ML-r²SCAN predicts that Al3 Gd2 Sn4 in Cmce, orthorhombic has an imaginary dielectric function ε$_2$ (interband only) at 3 eV of 20.5.
ML-r2SCAN and r2SCAN+rVV10 predicts that sodium lanthanum sulfide (NaLaS$_2$) in R$\bar{3}$m, rhombohedral has an optical polarizability of 13.4 Å³ per formula unit.
ML-r²SCAN gives C1 Ga1 Mo3 in R$\bar{3}$m, rhombohedral an imaginary dielectric function ε$_2$ (interband only) at 0.5 eV of 62.
ML-r²SCAN predicts that Ca3 O14 Sb3 Y2 in C2/m, monoclinic has a DOS at E$_F$ of 0.242 per eV per atom.
ML-HSE06, on the structure from r2SCAN+U, of the electrons alone, at long wavelengths predicts that Ba8 O22 V7 in Pc, monoclinic has an optical index n of 2.11.
ML-r²SCAN gives Al2 Rh9 Sn1 in P1, triclinic an elastic stiffness C33 of 349 GPa.
ML-r²SCAN predicts that Nb15Mo in Cmmm has a ρλ product along the best axis of 4.66 ×10⁻¹⁶ Ω m².
ML-r²SCAN predicts that Mn1 P2 Ru2 Ta1 in P$\bar{4}$m2, tetragonal has an abs(P(E$_F$)) of 0.4 %.